Within ML-RPBE, Hf$_{2}$Ti$_{4}$Mn$_{2}$PS$_{10}$(0001) (space group R$\bar{3}$m, rhombohedral) is found to have an adsorption energy of CH3 by RPBE of 0.46 eV.
Within an ML model of the study of adsorption in HSE06+D4 (starting from r2SCAN+rVV10's structures), the (001) surface of Hf5Ir4 (space group Cmce) is found to have an adsorption energy of CO by HSE06+D4 of -2.65 eV.